Surrogate-model predictions

Task: estimate the ML-predicted HSE06 result for Ge on Si's site next to In on Zr's site in ZrSiO4 [I41/amd].
Answer: complex binding energy, Ge_Si(-2) + In_Zr(-1) → Ge_Si–In_Zr(-3) -0.43 eV

Task: estimate the ML-predicted HSE06 result for the Y-on-Hf substitution paired with the Nb-on-Hf substitution at nearest-neighbour distance in polar orthorhombic HfO2 (remark: shallow levels aren't counted).
Answer: transition level above valence band (0/-1) 4 eV

Q: What does ML-predicted HSE06 give for a nearest-neighbor pair of W in place of one Y atom and Ca in place of one Y atom in cubic Y2O3 [Ia-3]?
A: The binding energy associated with Ca_Y(-1) + W_Y(-2) → Ca_Y–W_Y(-3) is -0.39 eV.

Task: estimate the ML-estimated HSE06 result for a complex of As in place of one N atom and a Sc_Al substitution in wurtzite AlN (remark: shallow levels aren't counted).
Answer: ε(+2/+1) above the valence band maximum 0.85 eV